These calculated values have been blurred a little, so none is exact

We ran approximate HSE06 on a complex of one Ti atom in place of a host Ga atom and one C atom in place of a host O atom at nearest-neighbour separation in β-Ga2O3 (remark: the host may rearrange around C_O–Ti_Ga(+5); C_O–Ti_Ga(+5) may not be converged) and found that its transition level above valence band (+5/+3) is 1.33 eV.